Estimates for ideal, clean interfaces

Calculations on DyH2(110) on a MoSi2(001) substrate with ML-r²SCAN+rVV10 yield a work of separation of 2.06 J/m².